Crystal & Space group & Case & Method & Remark & Result \\
\hline
Fm-3m Li2O(111) on I4/mmm KrF2(112) & - & - & ML-r²SCAN+rVV10 & this method failed a lab check & ideal work of separation (W_sep) 0.85 J/m² \\
(001)-oriented VTe7Pt2 surface & P2/m & - & ML-r²SCAN & - & E_vac − E_F 4.82 eV \\
Sr3LaH9 & Pm-3m & - & ML-r²SCAN & - & incompressibility 45.2 GPa \\
(0001)-oriented Ni2B2Se surface & R-3m & - & ML-r²SCAN & - & E_vac − E_F 5.25 eV \\
Cu5AlO4 & R3 & - & ML-HSE06 & - & predicted band-gap energy 1.64 eV \\
BeO(10-10) [P6_3mc]/GaGeTe(0001) [R-3m] junction & - & - & ML-r²SCAN+rVV10 with HSE06 band edges & - & VBO (BeO relative to GaGeTe) -3.86 eV \\
(01-18)-oriented HfZnAsN surface & R-3m & - & ML-r²SCAN & - & surface formation energy 0.70 J/m² \\
(11-1)-oriented Rb4Fe2O5 surface & C2/c & - & ML-r²SCAN & - & E_vac − E_VBM 2.58 eV \\
SrScRhS4 & P2_1/c & - & ML-HSE06 & - & predicted band-gap energy 1.80 eV \\
In0.0625Al0.9375Sb/CdTe on CdTe(001) & - & - & ML-HSE06 + SOC & this method failed a lab check & VBO (In0.0625Al0.9375Sb relative to CdTe) 0.49 eV \\
NiSi(111) [Pnma]/ZnSb(010) [Pbca] interface & - & - & ML-r²SCAN+rVV10 & this method failed a lab check & ideal work of separation (W_sep) 1.76 J/m² \\
interface between Cu(111) and thortveitite-type Y2Si2O7(110) & - & - & ML-r²SCAN+rVV10 & this method failed a lab check & separation work 0.87 J/m² \\
Be4Si2O7(OH)2 & Cmc21 & Li on Be's site & ML-DD-RSH-CAM & further charges may be stable & acceptor ionization energy (0/−) 3.20 eV \\
(11-1)-oriented Pb3CoTi8F40 surface & Cm & - & ML-r²SCAN & - & surface formation energy 0.27 J/m² \\
LaNb3NSe4 & Cmc21 & - & ML-r²SCAN & - & predicted band-gap energy 0.00 eV \\
CuInSe2(101) [I-42d] covered by TiSi(210) [Pnma] & - & - & ML-r²SCAN+rVV10 with HSE06 band edges & this method failed a lab check & Schottky barrier Φ_n -0.03 eV \\